According to ML-DFT (r2SCAN), Na₃Si(NO₃)F₆ (No. 2) has a high-frequency dielectric constant ε∞ (r2SCAN) of 1.95. At the ML model of the study of a defect (r²SCAN, against HSE06's band edges) level, a Cr dopant on a Zn site in Zn₄As₂O₉ (No. 165) (remark: further charges may be stable) shows a defect formation energy at mid-gap under the most favorable growth conditions of -0.54 eV. At the ML model of a learned potential level, melt-quenched amorphous Ge₄₃Ga₁₅S₄₂ shows a mass density of 3.85 g/cm³. According to ML-DFT (r2SCAN), Si(111) contacted by Pd₂Ga, with interfacial Ba has an interfacial energy of 0.11 J/m². At the ML-DFT (r2SCAN) level, Rh3Sn4 (Pnma) shows a predicted band gap of 0.00 eV. According to ML-r²SCAN+rVV10, Ba₂TmInS₅ (No. 3) (at a temperature of 300 K) has an isotopically pure lattice thermal conductivity of 1.67 W/(m K). At the ML-r²SCAN+U and HSE06 level, NaMnBO₃ (No. 174) shows an ε(0) of 7.3. According to ML-hybrid DFT (HSE06), a N dopant on an O site in NaCl·H₂O (No. 63) (remark: further charges may be stable) has a trap level Et − Ev (-1/0) of 3.56 eV. According to ML-r²SCAN+rVV10, K₃ZrTlHgS₅ (No. 121) has an effective mass of electrons of 0.84 m_e. According to ML-DFT (r2SCAN), Zr₇WB₁₆ (No. 166) has an incompressibility of 252 GPa. At the ML-r²SCAN+rVV10 level, melt-quenched amorphous 36.3Y₂O₃-51.9TeO₂-11.9Bi₂O₃ (mol%) (remark: a learned potential made the glass) shows a formation energy E_f of -2.47 eV/atom. According to ML-r²SCAN+rVV10 with HSE06 band edges, the ML ZrNCl/Ru(11-20) interface (remark: this method failed a lab check) has an n-type Schottky barrier height of 0.00 eV.